Estimates, from a fitted model

Columns: ML-estimated second-order elastic constant C12 [GPa]; ML-estimated Debye θ [kelvins]; ML-estimated bulk modulus [gigapascals]; ML-estimated formation enthalpy [eV/atom]; ML-estimated atomic volume Ω [Å³/atom]
As4 In1 Tm3 is 36 261 79 -1.20 23.4
Mg₀.₉₆Mn₀.₀₄O₂Ag₂ is 76 282 112 -1.30 13.19
Al₀.₆In₀.₄As is 47 312 70 -0.47 24.6
Ba₀.₉₉Sr₀.₀₁ is 7.7 110 9.2 -0.02 63.6
Al2 B1 Co1 Ti3 is 80 568 147 -0.59 13.71
Mo3Sb3.79Te3.21 is 60 276 94 -0.22 23.2
Ni3.04Al0.616Mn0.264Ta0.08 is 140 456 192 -0.34 11.55
Au1 Si1 is 90 233 113 -0.05 17.62